| Crystal | Space group | Method | VB1–VB2 splitting [eV] |
|---|---|---|---|
| MgAl2Te4 | I-42m | ML-r²SCAN+rVV10 | 0.000 |